Machine-learning estimates (not simulated directly):

Calculations on cubic CaSc$_3$Co$_4$ (space group No. 217) with ML-r2SCAN yield an absorption of a small sphere in water (400 to 700 nm) of 15.6 μm²/μm³.
Calculations on cubic Sr$_4$Pt$_7$W$_6$ (space group No. 229) with ML-r2SCAN yield an absorption of a small sphere in water (400 to 700 nm) of 14.2 μm²/μm³.
With ML-r2SCAN, we obtain for tetragonal Cu$_3$Ag$_2$Ge$_2$ (space group No. 139) an absorption of a small sphere in water (400 to 700 nm) of 20.3 μm²/μm³.
Calculations on monoclinic Os$_5$GeTi$_4$ (space group No. 3) with ML-r2SCAN yield an absorption of a small sphere in water (400 to 700 nm) of 5.80 μm²/μm³.
With ML-r2SCAN, we obtain for Y4Pd3Au (space group Pmm2) an absorption of a small sphere in water (400 to 700 nm) of 23.4 μm²/μm³.
With ML-r2SCAN, we obtain for BaAl8Cd2Cu9Pt2 (space group I4/mcm) an absorption of a small sphere in water (400 to 700 nm) of 16.6 μm²/μm³.
Calculations on orthorhombic RhPt$_4$Zn$_5$ (space group No. 52) with ML-r2SCAN yield an absorption of a small sphere in water (400 to 700 nm) of 19.6 μm²/μm³.
Calculations on Sc2ZrC4 (space group P4/mmm) with ML-r2SCAN yield an absorption of a small sphere in water (400 to 700 nm) of 23.2 μm²/μm³.
With ML-r2SCAN, we obtain for tetragonal GePd$_2$Pt$_5$ (space group No. 139) an absorption of a small sphere in water (400 to 700 nm) of 12.2 μm²/μm³.
With ML-r2SCAN, we obtain for Ba2ScTe4Hf3 (space group P-4m2) an absorption of a small sphere in water (400 to 700 nm) of 16.1 μm²/μm³.
With ML-r²SCAN+rVV10, we obtain for orthorhombic CuGaGeP$_3$ (space group No. 58) an absorption of a small sphere in water (400 to 700 nm) of 8.20 μm²/μm³.
Calculations on orthorhombic Mg$_2$Ti$_7$Mn$_{14}$Ni (space group No. 65) with ML-r2SCAN yield an absorption of a small sphere in water (400 to 700 nm) of 14.2 μm²/μm³.
With ML-r2SCAN, we obtain for tetragonal BaYPt$_2$In (space group No. 119) an absorption of a small sphere in water (400 to 700 nm) of 19.5 μm²/μm³.
With ML-r2SCAN, we obtain for TiGa6 (space group P4/mmm) an absorption of a small sphere in water (400 to 700 nm) of 7.86 μm²/μm³.
With ML-r2SCAN, we obtain for Ta2Te3 (space group P21/m) an absorption of a small sphere in water (400 to 700 nm) of 9.8 μm²/μm³.
Calculations on cubic SrYAu$_4$ (space group No. 216) with ML-r2SCAN yield an absorption of a small sphere in water (400 to 700 nm) of 27.5 μm²/μm³.
Calculations on tetragonal SrPt$_6$Al (space group No. 123) with ML-r2SCAN yield an absorption of a small sphere in water (400 to 700 nm) of 13.5 μm²/μm³.
Calculations on trigonal LaCaAu$_2$In$_2$ (space group No. 164) with ML-r2SCAN yield an absorption of a small sphere in water (400 to 700 nm) of 22.2 μm²/μm³.
With ML-r2SCAN, we obtain for monoclinic MgSn$_4$Zn (space group No. 12) an absorption of a small sphere in water (400 to 700 nm) of 8.04 μm²/μm³.
Calculations on tetragonal La$_2$Pd$_4$InSn$_3$ (space group No. 115) with ML-r2SCAN yield an absorption of a small sphere in water (400 to 700 nm) of 26.2 μm²/μm³.
With ML-r2SCAN, we obtain for tetragonal Ca$_2$Ga$_8$Co$_2$Pd$_3$Au$_8$ (space group No. 137) an absorption of a small sphere in water (400 to 700 nm) of 19.1 μm²/μm³.
With ML-r2SCAN, we obtain for orthorhombic Ni$_2$Cu$_3$ (space group No. 63) an absorption of a small sphere in water (400 to 700 nm) of 18.7 μm²/μm³.
With ML-r2SCAN, we obtain for tetragonal Sr$_{10}$CaAg$_3$ (space group No. 115) an absorption of a small sphere in water (400 to 700 nm) of 65.0 μm²/μm³.
Calculations on La4Al13Zn4Ag2 (space group Cm) with ML-r2SCAN yield an absorption of a small sphere in water (400 to 700 nm) of 11.5 μm²/μm³.
With ML-r2SCAN, we obtain for tetragonal Ti$_4$Ir$_5$In (space group No. 123) an absorption of a small sphere in water (400 to 700 nm) of 8.48 μm²/μm³.
Calculations on monoclinic Sr$_2$CuP$_2$ (space group No. 12) with ML-r2SCAN yield an absorption of a small sphere in water (400 to 700 nm) of 9.6 μm²/μm³.
Calculations on tetragonal Sc$_2$Ru$_5$SnB$_2$ (space group No. 127) with ML-r2SCAN yield an absorption of a small sphere in water (400 to 700 nm) of 11.7 μm²/μm³.
With ML-r2SCAN, we obtain for tetragonal LaHfZn$_4$Ag$_2$ (space group No. 99) an absorption of a small sphere in water (400 to 700 nm) of 17.7 μm²/μm³.
With ML-r2SCAN, we obtain for AlV10Fe3Ge6 (space group P42/ncm) an absorption of a small sphere in water (400 to 700 nm) of 12.3 μm²/μm³.
With ML-r²SCAN+rVV10, we obtain for tetragonal Ti$_3$Mn$_2$Te$_5$S (space group No. 75) an absorption of a small sphere in water (400 to 700 nm) of 12.7 μm²/μm³.
Calculations on cubic GdMnBa$_4$ (space group No. 216) with ML-r2SCAN yield an absorption of a small sphere in water (400 to 700 nm) of 32.4 μm²/μm³.
With ML-r²SCAN+rVV10, we obtain for Ca2ZrIr (space group Cmcm) an absorption of a small sphere in water (400 to 700 nm) of 22.5 μm²/μm³.